# Output of a DFT surrogate for materials that may not exist (not first-principles results)

Calculations on Cu8ZrY3 (R3m, rhombohedral) with ML-r2SCAN yield an ε_1 at 633 nm of -7.4.

With ML-r2SCAN, we obtain for Rh2PdIr2V5 (Fm-3m, cubic) a DOS at the Fermi level of 0.84 per eV per atom.